ML-r2SCAN+rVV10 with HSE06 band edges predicts that Pm-3m RuAl(100) on P-3m1 Ho2O2Se(0001) (remark: this method failed a lab check; 4f levels left out) has an n-type Schottky barrier of 1.58 eV.
ML-r2SCAN+rVV10 with HSE06 band edges gives a cubic RhSi (110)/rhombohedral InF3 (0001) stack (remark: this method failed a lab check) an n-type Schottky barrier of 0.93 eV.
ML-r2SCAN+rVV10 with HSE06 band edges gives a hexagonal Dy (10-10)/orthorhombic Ba2ZnSb2 (010) stack (remark: this method failed a lab check; 4f levels left out) an n-type Schottky barrier of 0.06 eV.
ML-r2SCAN+rVV10 with HSE06 band edges gives a C49 ZrSi2 (010)/c-BN (110) stack (remark: this method failed a lab check) an n-type Schottky barrier of 2.79 eV.
ML-r2SCAN+rVV10 with HSE06 band edges predicts that a cubic TaIr3 (100)/tetragonal Ba2HfS4 (001) stack (remark: this method failed a lab check) has an n-type Schottky barrier of -0.84 eV.
ML-r2SCAN+rVV10 with HSE06 band edges predicts that a fcc Rh (100)/antiperovskite K3OI (100) stack (remark: this method failed a lab check) has an n-type Schottky barrier of 0.30 eV.
ML-r2SCAN+rVV10 with HSE06 band edges gives C2/m CuAl(001) on C2221 Y3TaO7(110) (remark: this method failed a lab check) an n-type Schottky barrier of 0.82 eV.
ML-r2SCAN+rVV10 with HSE06 band edges predicts that Cmcm Pd3Te2(010) on F-43m BAs(111)B (remark: this method failed a lab check) has an n-type Schottky barrier of 1.53 eV.
ML-r2SCAN+rVV10 with HSE06 band edges predicts that a hexagonal ScB2 (0001)/tetragonal HfO2 (101) stack (remark: this method failed a lab check) has an n-type Schottky barrier of 1.42 eV.
ML-r2SCAN+rVV10 with HSE06 band edges predicts that an orthorhombic Pd2B (101)/trigonal SrMg2N2 (0001) stack (remark: this method failed a lab check) has an n-type Schottky barrier of 2.17 eV.
ML-r2SCAN+rVV10 with HSE06 band edges predicts that a hexagonal CuS (0001)/α-SrTa2O6 (100) stack (remark: this method failed a lab check) has an n-type Schottky barrier of 0.41 eV.
ML-r2SCAN+rVV10 with HSE06 band edges predicts that a L10 NbIr (100)/C-type Pr2O3 (100) stack (remark: this method failed a lab check; 4f levels left out) has an n-type Schottky barrier of 1.02 eV.